{"formula": "Al2PAs", "sg": "P-4m2", "case": "P on As's site, in the growth that favours it most", "xc": "ML-r²SCAN+rVV10 with HSE06 band edges", "remark": "further charges may be stable", "defect formation energy at mid-gap [eV]": 0.02}